Estimates only: a machine-learned model predicted what each named method would give, and no value below is a calculation or measurement. Some random noise has been added.

For reference, the ML-predicted HSE06 binding energy (separated minus paired, all defects neutral) for a pair of adjacent defects in Hf0.5Zr0.5O2 in hafnia's polar orthorhombic form, with Hf and Zr in alternate (001) planes comprising an extra Al atom between lattice sites and one F atom in place of a host O atom is -0.47 eV.
Using ML-predicted r2SCAN, we find that the interfacial work of separation (both surfaces relaxed, impurity retained by the one that binds it more strongly) for an overlayer of CoAl(110) on WSi-ended W5Si3(110) (W5Si3 structure) with N at a coverage of 0.54 ML at the buried interface (remark: not checked against measurements) is about 2.1 J/m².
For a system consisting of one C atom in an interstitial position bound to a vacancy with one As on neighbouring lattice sites in Si (Fd-3m), the ML-predicted HSE06 capture energy (drop in energy on adding one neutral interstitial to the neutral cluster) is 4.84 eV.
In ML-predicted r2SCAN, the interface segregation energy (lowest-energy interface site minus semiconductor bulk site) associated with Bi substituting for Ge at the interface between Ag3Sn and Ge(001) (remark: an idealized interface) is about -1.20 eV.
Here the neutral binding energy (referenced to the two isolated neutral defects, positive if pairing is favoured) for ZnSe (F-43m) containing the F interstitial and the P-on-Zn substitution as nearest neighbours is given by ML-predicted HSE06 as 2.94 eV.
ML-predicted r2SCAN interfacial segregation energy for an interstitial W atom at the buried interface of WP2 (relaxed from COD 1537273)-covered Si(111) (remark: an idealized interface): -3.1 eV.
The association energy (energy released on pairing, with all species neutral) obtained with ML-predicted HSE06 for one Si atom in place of a host O atom paired with an extra Cl atom between lattice sites at nearest-neighbour distance in BeO (P63mc) is about 5.7 eV.
According to ML-predicted HSE06, the binding energy for an extra C atom between lattice sites directly beside Cd substituting for Si in SiGe, ordered as zinc blende (the real alloy is random) (remark: all defects neutral) equals 1.15 eV.
Modelling NiAl(110)/ε-TaN-type TaN(11-20) with O at 0.39 monolayer coverage between film and substrate (remark: not checked against measurements) with ML-predicted r2SCAN, one finds that the relaxed work of separation (impurity left on the energetically preferred surface) is about 1.0 J/m2.
The short answer is that the ML-predicted r2SCAN relaxed separation work for Mo(110) in contact with Hf-ended SrHfO3(101) (orthorhombic perovskite structure) across an interface containing an amount of H equivalent to 0.22 ML (remark: not checked against measurements) is about 1.0 J/m2.
ML-predicted HSE06 predicts the neutral-pair binding energy (positive when the pair is more stable than its separate neutral parts) for Bi at a site normally held by O immediately neighbouring the Cl interstitial in rutile TiO2 to be 4.04 eV.
System: the S_O substitutional defect next to an interstitial Fe atom in anatase TiO2; functional: ML-predicted HSE06; binding energy (neutral pair relative to its separate neutral parts, positive if bound): about 0.27 eV.
For a system consisting of the Zn_i defect and an extra Ru atom between lattice sites in adjacent positions in the ZnO (P63mc) lattice, the ML-predicted HSE06 pairing energy (isolated neutral defects minus neutral pair, positive if bound) is 0.4 eV.
